Estimates, from a fitted model

Assume the ML-estimated formation enthalpy of UNb2 is 0.02 eV per atom.
ThSiTe4 datasheet
ML-estimated formation enthalpy (typ.): -0.80 eV per atom